Estimates, from a fitted model

For each compound: ML-estimated thermal conductivity [W/(m K)]; ML-estimated highest Γ-point phonon frequency [wavenumbers]; ML-estimated polycrystalline bulk modulus [GPa]; ML-estimated formation energy [eV per atom]; ML-estimated shear modulus [gigapascals]
Cd0.1Zn0.9S (P-43m): 7.3 326 74 -1.01 30.8
Ge0.01Ti0.997S2: 5.5 372 44.9 -1.43 28.3
Cd0.37Hg0.63Se: 0.99 192 52 -0.40 15.7
SrCa3Ge2: 1.36 210 38.5 -0.68 23.7
RbZn3As2IO11: 1.19 943 51 -1.55 25.1
Ge2Nd2O7: 2.21 843 133 -2.90 56
InNO3 (R-3c): 2.64 1261 56 -0.83 21.4
LiCrSe2: 1.75 311 52 -1.02 32.9
Hg0.28SeZn0.72: 1.63 228 60 -0.67 23.6
Ta3BSe6: 2.40 621 67 -0.87 36.2
Cd0.98Zn0.02Te (F-43m): 3.74 156 41.4 -0.50 14.3
Ga2Zr2O7: 3.23 841 208 -3.05 98
SeNb2S4: 2.16 455 47.1 -1.00 27.2
AsBaF7: 1.67 702 39.8 -2.98 19.5
K0.85Rb0.15LuW2O8: 2.86 932 108 -2.68 37.3
VSbTe: 2.91 261 71 -0.32 38.5
Gd2.96Pb0.04Fe5O12: 4.38 730 157 -2.54 70
CuRh1.2Bi0.8O4 (P4/ncc): 2.92 635 115 -1.04 40.6
CuNdSCl2: 0.80 313 50 -1.85 23.5
Rb4Hg2B2O7: 1.19 1279 34.6 -1.80 11.5
Cu3VS3.77Se0.23: 3.67 456 48.7 -0.63 25.6
Ce2S3O12: 2.55 1291 48.0 -2.40 27.0
InAsTe3: 0.65 193 34.6 -0.21 15.7
Zr0.6Y0.4O1.926: 2.57 787 165 -3.84 91
BiH3: 4.12 2408 13.4 0.28 7.4
SrFe2Bi2: 2.76 209 47.7 -0.19 22.7
Cu0.75Ag0.2In0.2Ga0.8Te2: 1.95 216 46.3 -0.34 21.8
Fe0.92Cr1.8Ti0.2S4: 2.53 390 86 -0.79 39.2
CoCuSeO: 18.1 558 109 -0.69 32.1
NaCeTe2: 1.23 164 30.0 -1.57 15.4
Ca6Zn3Ge3Ir2N12: 3.64 801 129 -0.68 64
Na0.95K0.05F: 9.7 280 46.5 -2.98 28.7